# Values estimated by a neural network (not simulated directly)

ML-r2SCAN with HSE06 band edges gives a H interstitial defect (H$_{i}$) in Si in Cmcm (remark: further charges may be stable) a trap level E$_{t}$ − E$_{v}$ (0/1+) of 0.7 eV.

ML-r2SCAN with HSE06 band edges predicts that Al substituting for Cd (Al$_{Cd}$) in CdSiAsP in Cc (remark: further charges may be stable) has a trap level E$_{t}$ − E$_{v}$ (0/1+) of 1.8 eV.

ML-r2SCAN with HSE06 band edges predicts that Sm substituting for Ca (Sm$_{Ca}$) in Ca$_{4}$Nb$_{2}$O$_{9}$ in P2$_{1}$/c (remark: further charges may be stable; 4f levels left out) has a trap level E$_{t}$ − E$_{v}$ (0/1+) of 4.4 eV.

ML-r2SCAN with HSE06 band edges predicts that a Cd antisite on the S site (Cd$_{S}$) in Zn$_{4}$CdS$_{5}$ in I$\bar{4}$m2 (remark: further charges may be stable) has a trap level E$_{t}$ − E$_{v}$ (0/1+) of 2.0 eV.

ML-DD-RSH-CAM gives N substituting for S (N$_{S}$) in Ag$_{2}$SnTeS$_{2}$ in Imm2 (remark: further charges may be stable) a trap level E$_{t}$ − E$_{v}$ (0/1+) of 0.3 eV.

ML-HSE06 hybrid DFT gives S on Ba's site in Cd3BaS4 in P-43m (remark: further charges may be stable) a trap level E$_{t}$ − E$_{v}$ (0/1+) of 0.8 eV.

ML-HSE06 hybrid DFT predicts that a Ca self-interstitial (Ca$_{i}$) in Ba$_{5}$CaO$_{6}$ in C2/m (remark: further charges may be stable) has a trap level E$_{t}$ − E$_{v}$ (0/1+) of 3.5 eV.

ML-HSE06 hybrid DFT gives a P vacancy (V$_{P}$) in MgSiP$_{2}$ in Pmc2$_{1}$ (remark: further charges may be stable) a trap level E$_{t}$ − E$_{v}$ (0/1+) of 0.9 eV.